Machine-learning estimates, not calculations

- orthorhombic ZnCl2 (110) deposited on tetragonal CsAgO (100): estimated r2SCAN+rVV10 work of interfacial separation 0.9 J m-2
- tetragonal SnO2 (100) deposited on cubic BP (100): estimated r2SCAN+rVV10 work of interfacial separation 2.6 J m-2
- cubic NaF (100) deposited on tetragonal AgLaOS (001): estimated r2SCAN+rVV10 work of interfacial separation 0.5 J m-2
- orthorhombic LaRh (010) deposited on tetragonal Ba3TiS5 (001): estimated r2SCAN+rVV10 (remark: this method failed a lab check: work of separation) work of interfacial separation 0.8 J m-2